Surrogate-model predictions

o-HfO2 (Pca21), Hf on O's site next to Ti on Hf's site | estimated HSE06 | binding energy (positive if they attract) (Hf_O(-1) + Ti_Hf(-2) → Hf_O–Ti_Hf(-3)) 1.03 eV